Predictions of a model fitted to DFT for materials that may not exist (not calculations).

Calculations on amorphous P₁₂W₈₈ with ML-r2SCAN (remark: a learned potential made the glass) yield an E_form of 0.29 eV atom⁻¹.
Calculations on amorphous Si44B30Ge26 oxide with ML-r2SCAN+rVV10 (remark: a learned potential made the glass) yield an E_form of -2.50 eV atom⁻¹.
With ML-r2SCAN, we obtain for amorphous Fe50P34Sn11B5 (remark: a learned potential made the glass) an E_form of 0.01 eV atom⁻¹.
Calculations on amorphous B₄₇Ga₅₃ (mass density 1.716 g cm⁻³) with ML-r2SCAN+rVV10 (remark: a learned potential made the glass) yield an E_form of 0.34 eV atom⁻¹.
With ML-r2SCAN, we obtain for amorphous Fe₆₅Mg₃₅ (remark: a learned potential made the glass) an E_form of 0.13 eV atom⁻¹.
Calculations on amorphous Sb₁₂Si₈₈ with ML-r2SCAN+rVV10 (remark: a learned potential made the glass) yield an E_form of 0.22 eV atom⁻¹.
With ML-r2SCAN+rVV10, we obtain for 88.9HfO2-11.1Lu2O3 glass (mol%) (remark: a learned potential made the glass) an E_form of -3.75 eV atom⁻¹.
Calculations on amorphous Si76Ca24 oxynitride with 36% N with ML-r2SCAN+rVV10 (remark: a learned potential made the glass) yield an E_form of -2.35 eV atom⁻¹.